Estimates, from a fitted model

# ML-estimated electron affinity [eV]; ML-estimated modulus of compression [GPa]
MnPb3Se5 (manganese lead selenide) is 4.39 46.2
Be3CdI2Cl6 is 2.80 14.4
CH6NGeBr3 is 3.25 10.8
Ba4Sr5Te3S6 is 2.03 44.0
SrTi0.05Si0.95O3 is 2.09 91
SrGeI3H5N2 is 2.71 14.8
BaWSe2S is 3.34 46.0
Fm-3m Al0.0973In0.8757Te is 4.14 31.5
ZnAg2C4Se4N4 is 2.88 14.0
BaMn2O8 is 5.61 37.9
Nd5Ta3O15 (neodymium tantalum oxide) is 2.41 141
In1.668Sb0.417S3 is 4.22 34.6
HfSi3O8 is 2.39 112
Zn0.89Sn1.11Br2 (zinc tin bromide) is 3.57 22.2
K0.9Rb0.1F (potassium rubidium fluoride) is -0.53 31.2
SnH5BeI3N2 (Amm2, orthorhombic) is 3.26 12.9
CH6NTiBr3 is 3.95 11.7
Ga1.8Ni0.2O3 (gallium nickel oxide) is 4.18 200
H8AgC2S2BrN4 is 2.89 13.4
SeF4 is 3.70 10.8
NaK2P is 1.62 19.7
Sr3P2 (strontium phosphide) is 2.21 41.6
Mg0.94Hg0.06Te (magnesium mercury telluride) is 3.56 38.8
CsCa2Br5 (cesium calcium bromide) is 1.23 14.5
Si0.2Ge0.8O2 (P3221, trigonal) is 4.90 47.6
GeF5CI3N2 is 3.78 10.2
CH5N2SnCl3 is 3.41 11.2
EuCdSiSe4 is 3.96 39.6
CaLa4S7 (calcium lanthanum sulfide) is 3.57 72
Ba9LaB6N13 is 0.38 64
GaAs0.98P0.02 is 4.24 74